Surrogate-model predictions (not simulated directly)

[ML-HSE06] Y3O4Br in Cmcm, Zr on Y's site (remark: further charges may be stable): (0/1-) level relative to the valence band maximum = 5.75 eV
[ML-DD-RSH-CAM] ZnSiP2 (zinc silicon phosphide) in I-42d, tetragonal, vanadium at the Zn position (remark: further charges may be stable): (0/1-) level relative to the valence band maximum = 2.00 eV
[ML-DD-RSH-CAM] BiI3 (bismuth triiodide) in R-3, rhombohedral, Zn at the Bi position (remark: further charges may be stable): (0/1-) level relative to the valence band maximum = 0.77 eV
[ML-r2SCAN with HSE06 band edges] zinc beryllium selenide (ZnBe3Se4) in P-43m, cubic, Mg at the Be position (remark: further charges may be stable): (0/1-) level relative to the valence band maximum = 3.64 eV
[ML-HSE06] In2Se3 (indium(III) selenide) in Cc, monoclinic, Ca at the In position (remark: further charges may be stable): (0/1-) level relative to the valence band maximum = 0.29 eV
[ML-r2SCAN with HSE06 band edges] Ca2Pt3O8 in R-3m, C on O's site (remark: further charges may be stable): (0/1-) level relative to the valence band maximum = 1.70 eV
[ML-r2SCAN with HSE06 band edges] CsLaPdO3 in C2/m, Pd vacancy (remark: further charges may be stable): (0/1-) level relative to the valence band maximum = 0.68 eV
[ML-HSE06] Ge2SiSe6 in Ibam, orthorhombic, Si on the Ge site (remark: further charges may be stable): (0/1-) level relative to the valence band maximum = 2.02 eV
[ML-r2SCAN with HSE06 band edges] holmium uranium oxide (Ho6UO12) in R-3, rhombohedral, I at the O position (remark: further charges may be stable; 4f levels left out): (0/1-) level relative to the valence band maximum = 3.56 eV
[ML-r2SCAN with HSE06 band edges] stannite silver zinc tin sulfide, Cl at the S position (remark: further charges may be stable): (0/1-) level relative to the valence band maximum = 1.21 eV
[ML-DD-RSH-CAM] SrAs2O6 in P-31m, trigonal, vacancy on the O sublattice (remark: further charges may be stable): (0/1-) level relative to the valence band maximum = 6.35 eV
[ML-r2SCAN with HSE06 band edges] Mg2Ni3PdWO13 in R-3m, rhombohedral, N at the O position (remark: further charges may be stable): (0/1-) level relative to the valence band maximum = 1.99 eV